These calculated values have been blurred a little, so none is exact.

Checked the approximate r2SCAN with HSE06 band edges electron barrier for a TiN contact on β-Ga₂O₃(001) (remark: this method failed its lab check) and got about 0.5 eV.
For reference, the approximate r2SCAN+rVV10 with HSE06 band edges conduction offset (film less substrate) for I4/mmm Sr₄P₂O(101) covered by P6₃/mmc LaSeF(0001) is -1.03 eV.
Approximate r2SCAN+rVV10 with HSE06 band edges | I4/mmm Ba₂PbO₄(001) covered by I4/mmm SrO₂(001) | valence offset (film less substrate) | 0.08 eV
For Ge(Al) in sapphire (Al₂O₃), the metastable transition level above valence band (+1/0) at the approximate r2SCAN level of theory is about 4.76 eV.
In the approximate r2SCAN with HSE06 band edges description of Sc5Pb3 on Ge(111) (remark: this method failed its lab check), the electron barrier is 0.63 eV.
Going by approximate r2SCAN, the upper bound on the migration barrier (in all three dimensions) for Mnᵢ diffusion in AlN (P6₃mc, hexagonal, wurtzite, q = +2, unpaired electrons: 5) should be about 1.72 eV.
The approximate r2SCAN number for the migration barrier (along [0 1 0]) of Si migration by the interstitial mechanism in YF3 (Pnma, orthorhombic, charge 0) is about 1.29 eV.
The approximate r2SCAN with HSE06 band edges prediction for the hole barrier of a Ni₂Si contact on AlSb(110) (remark: this method failed a lab check: a barrier's change between two contacts on one III–V crystal; this method failed a lab check: a barrier's change between two nitrides or other such compounds on Si or Ge) is about 1.0 eV.
As for substitutional As on Ge or Si sites at the Si₀.₅Ge₀.₅/Si(110) interface (sheet concentration of 1.19×10¹⁴ atoms/cm²) (remark: the alloy is an ordered stand-in), the segregation energy (from the interior of Si0.5Ge0.5) with approximate r2SCAN comes out at 0.0 eV.
Approximate HSE06 with spin–orbit coupling predicts the electron barrier from the first layer into the second for Ge₀.₆₅₆₂₅Si₀.₃₄₃₇₅/Ge₀.₅Si₀.₅, pseudomorphic on Ge(110) to be -0.3 eV.
For the Y(La)–N(O) pair in hexagonal La₂O₃ (P3̄m1, trigonal) (remark: the host may rearrange around N_O–Y_La(+5); N_O–Y_La(+5) may not be converged; the host may rearrange around N_O–Y_La(+4)), the transition level above valence band (+5/+4) at the approximate r2SCAN level of theory is about 0.0 eV.
